# Machine-learning estimates for materials that may not exist (not calculations)

compound  space group  system  theory  remark  result
(100)-oriented VMg3LiO5 surface  Cm  -  ML-r2SCAN+U  -  ionisation energy 2.90 eV
Mn2ZnCdTe4  I-42m  neutral Te-site vacancy, tellurium chemical potential at its upper limit  ML-r2SCAN+rVV10  -  formation energy E_f 3.31 eV
Pt7GaIn2As2  I4/mmm  -  ML-DFT-r2SCAN  -  formation energy from the elements -0.46 eV/atom
CuLaRaS3  Cmce  evaluated at temperature T = 300 K  ML-r2SCAN+rVV10  -  phonon thermal conductivity of the isotopically pure crystal 1.74 W/(m K)
a-As22Te8Se70  -  -  ML-r2SCAN+rVV10  a learned potential made the glass  formation energy E_f 0.03 eV/atom
(110)-oriented TiFeNaO4 surface  Pmc21  from the bulk band edges  ML-r2SCAN+U  -  ionisation energy 5.88 eV
junction between GaAs1−xSbx (x = 0.125) and GaAs1−xPx (x = 0.1875) grown on GaAs(001)  -  -  ML-HSE06 + SOC  this method failed a lab check  VBO (GaAs0.875Sb0.125 relative to GaAs0.8125P0.1875) 0.27 eV
In2Mg7Na3Rb3P6O29  P21/m  Co-on-Mg substitution  ML-r2SCAN with HSE06 band edges  further charges may be stable  ε(0/−) − Ev 5.08 eV
BaMg2Sb2  Pm  (100) surface  ML-r2SCAN+rVV10  -  surface formation energy 0.68 J m-2
(110)-oriented Y7Ta24Sb surface  Fm-3m  -  ML-DFT-r2SCAN  -  surface formation energy 1.91 J m-2
Ba6Zn6Ag6RhAu  Cmc21  -  ML-DFT-HSE06  -  predicted Eg 0.00 eV
ScPSe4  P21/m  -  ML-DFT-HSE06  -  electronic dielectric constant 6.30
a-(TeO2)0.87(TiO2)0.13  -  -  ML-DFT-r2SCAN  a learned potential made the glass  static k value 24.3
face-centered cubic platinum  -  Si in dilute solid solution  ML-DFT-r2SCAN  -  impurity solution energy relative to its pure element -1.40 eV
Al(111)/ML WSSe (S side down) junction  -  -  ML-r2SCAN+rVV10 with HSE06 band edges  this method failed a lab check  Ec − EF at the interface 0.38 eV
junction between GaAs1−xPx (x = 0.375) and InxAl1−xAs (x = 0.4375) grown on InP(110)  -  -  ML-HSE06 + SOC  this method failed a lab check  CBO (In0.4375Al0.5625As relative to GaAs0.625P0.375) 0.42 eV